| formula | space group | system | theory | remark | result |
|---|---|---|---|---|---|
| Ca4Li3CsAs3 | No. 187 | (0001)-oriented surface | ML-r²SCAN+rVV10 | - | electron work function 2.1 eV |
| Hf2Ga/aluminum nitride (000-1) stack | - | - | ML-r2SCAN | - | energy per unit interface area 1.5 J m⁻² |
| Ga3Sc4Zr8Te9 | No. 42 | - | ML-r2SCAN | - | modulus of elasticity in shear 51 GPa |
| CrO3 | No. 63 | (110)-oriented surface, from the bulk band edges | ML-HSE06 | - | ionization potential 9.4 eV |
| ScNbO4 | P2/c | Ag on Nb's site | an ML model of the study of a defect (r²SCAN, against HSE06's band edges, with one trapped carrier's self-interaction removed) | further charges may be stable | mid-gap defect formation energy in the most favourable chemical-potential limit 3.0 eV |
| LaSrO3 | No. 14 | strontium vacancy diffusion, ion charge: 2, path: the easiest | ML-HSE06 on a learned potential's paths | - | migration barrier 1.4 eV |
| In2Cu3Sr2 | No. 12 | - | ML-r2SCAN | - | modulus of elasticity in shear 21 GPa |
| V8Ti6C3N6 | No. 136 | - | ML-r²SCAN, quasi-harmonic to first order | - | average linear CTE at 300 K (r2SCAN) 6 10⁻⁶/K |
| Zn3Sb2Se6O18 | No. 14 | - | ML-r²SCAN+U | - | bulk modulus B_0 40 GPa |
| In2La3Ca6Sb2Se11 | No. 164 | - | ML-PBEsol | - | bulk modulus B_0 44 GPa |
| Ti4SrBa3O12 | No. 107 | point defect K_{Ba} | an ML model of the study of a defect (r²SCAN, against HSE06's band edges) | further charges may be stable | mid-gap defect formation energy in the most favourable chemical-potential limit 0.1 eV |
| CdAl4Zr3Mg6 | No. 13 | (010)-oriented surface | ML-r2SCAN | - | surface formation energy 1.1 J m⁻² |
| ZrZnBi2 | Pmmn | - | ML-r²SCAN+rVV10 | - | estimated energy gap 0.0 eV |
| In0.3125Ga0.6875As0.4375P0.5625–Al0.9375Ga0.0625As heterointerface on GaAs(110) | - | - | ML-HSE06 with spin–orbit coupling | this method failed a lab check | conduction-band offset (Al0.9375Ga0.0625As minus In0.3125Ga0.6875As0.4375P0.5625) 0.1 eV |
| GaAu5Pd6 | No. 65 | - | ML-r2SCAN | - | Drude plasma energy ħΩ_p 5.3 eV |
| Lu(OH)2Cl | P21/m | - | ML-r2SCAN | - | hole effective mass m_h* 1.6 mₑ |